Properties predicted by machine learning (not calculations):

ML-r²SCAN with HSE06's shift run on a-Ta2O5–TiO2–Nb2O5 (67.5 mol% Ta2O5, 29.1 mol% TiO2, 3.4 mol% Nb2O5) (remark: a learned potential made the glass; this method failed a lab check) finished: estimated band gap energy by the Tauc method = 4.43 eV
ML-r2SCAN run on Fe40Ga21Ti12B27 metallic glass (at.%) (remark: a learned potential made the glass) finished: per-atom formation energy = -0.09 eV atom⁻¹
ML-GW (G0W0 from r²SCAN) run on Ba4Li2Hf2Si2O13 [P-1] finished: estimated E_gap = 6.95 eV
ML-r²SCAN+rVV10 run on MnGa15Bi8P8 [P4/mmm] finished: formation energy = -0.09 eV atom⁻¹
ML-DD-RSH-CAM run on ordered Al0.25Ga0.75P [P-43m], titanium at the aluminum position (Ti_Al) (remark: further charges may be stable) finished: (0/−) level relative to the valence band maximum = 1.88 eV
ML-HSE06 + spin-orbit coupling run on GaAs0.5P0.5/In0.3125Al0.625Ga0.0625As0.375Sb0.625 on GaAs(001) (remark: this method failed a lab check) finished: valence band offset ΔEv (positive if lower in the second layer) = -0.79 eV
ML-r²SCAN with HSE06 band edges run on LaNi3 on top of InAlAs2(001) (remark: this method failed a lab check) finished: ΦBn = 0.12 eV
ML-r²SCAN+rVV10 with HSE06 band edges run on Pnnm PtGe2(010) on Pmc21 ScAlN2(100) [wurtzite (11-20)] (remark: this method failed a lab check) finished: ΦBn = 1.93 eV
ML-r²SCAN+rVV10 with HSE06 band edges run on Ag(001) on a quartz-type GeO2(0001) substrate finished: ΦBn = 0.22 eV
ML-r2SCAN run on C16H11N3 [P-4m2] finished: G-modulus = 4.75 GPa
ML-r2SCAN run on KNaTi3Ga8O19 [Pm] finished: electronic dielectric constant = 3.79
ML-r2SCAN run on largely disordered CaMo on amorphous HfO2 (remark: a learned potential made the glass) finished: unrelaxed work of adhesion = 3.37 J/m2
ML-r2SCAN run on Zr2Ga on top of Cd2SeTe(001) finished: interface energy per unit area = -0.34 J/m2
ML-r²SCAN+rVV10 run on a-SnO2–Al2O3 (81 mol% SnO2, 19 mol% Al2O3) (remark: a learned potential made the glass) finished: E = 143 GPa
ML-r²SCAN+rVV10 with HSE06 band edges run on P43212 ZnP2(001) with a R-3m RbHoSe2(10-11) overlayer (remark: 4f levels left out) finished: valence band offset ΔEv (positive if lower in the substrate) = -0.55 eV
ML-HSE06 run on BaLaNiTe3 [Cmcm] finished: estimated E_gap = 1.01 eV
ML-r2SCAN run on LaAgSn [I4/mmm] finished: bulk resistivity at room temperature = 50 μΩ cm
ML-r²SCAN+rVV10 with HSE06 band edges run on Co(0001) on In2O3(110) (bixbyite structure) finished: ΦBn = -0.25 eV
ML-r²SCAN+rVV10 run on a-Zr40Ga16Te44 (at.%) (remark: a learned potential made the glass) finished: E = 52.2 GPa
ML-HSE06 run on Ti2Cd6GeO12 [C2] finished: estimated E_gap = 2.92 eV
ML-r2SCAN run on a-Ag24Ge25Sb18Te33 (at.%) (remark: a learned potential made the glass) finished: static relative permittivity = 33.1
ML-r²SCAN+rVV10 run on bilayer GeTe4Cl (remark: this method failed a lab check) finished: reversible work of separation per unit interface area = 0.325 J/m2
ML-r²SCAN+rVV10 with HSE06 band edges run on Pnma SrCO3(101) with a F-43m ZnSe(100) overlayer finished: valence band offset ΔEv (positive if lower in the substrate) = 2.57 eV
ML-r²SCAN+rVV10 run on NaYZnCl6 [P-31c] finished: formation energy = -2.14 eV atom⁻¹